crystal  space group  method  maximum ωLO(Γ) [cm-1]
Cr3CuNi4Po2O15  R3  ML-r2SCAN+U  666
Ra3Sb2N4  C2/c  ML-r2SCAN+rVV10  880
tetrafluorogermane  I4/mmm  ML-r2SCAN+rVV10  814
thallium monofluoride  Fm-3m  ML-r2SCAN+rVV10  272
HgZn2WO6  R3  ML-r2SCAN  808
Mn3CoSb2O9  P-3m1  ML-r2SCAN+U  714
Mg2Mn4Cl3F9  P-1  ML-r2SCAN+U  534
RbGeSe3  P-1  ML-r2SCAN+rVV10  322
Cs2LiAsO4  Cmc2_1  ML-r2SCAN  853
Li2ZnGeSeS3  Cm  ML-r2SCAN  456
YAg2BiTe4  P3m1  ML-r2SCAN  170
Rb3Au3Sb2  R-3m  ML-r2SCAN+rVV10  193
RbLuBeSe3  Cmcm  ML-r2SCAN+rVV10  531
CaSr3Sn2  Pmc2_1  ML-r2SCAN  171
Mg3NbV3O13  P2_1/c  ML-r2SCAN  1002
Cd2Zn2TeO3  C2  ML-r2SCAN+rVV10  527
TmScS3  Pnma  ML-r2SCAN  397
Tl2PbAs2Se6  Fddd  ML-r2SCAN+rVV10  282
Ba3GaSb3  Cmce  ML-r2SCAN+rVV10  197
PbZr(BO3)2  R-3c  ML-r2SCAN  1379
tetrachlorotitanium  P2_1/c  ML-r2SCAN+rVV10  521
CuYO2  R-3m  ML-r2SCAN  725
MnSbO5  C2/c  ML-r2SCAN+U  921
Mg14CuMnO16  Pmmm  ML-r2SCAN+U  685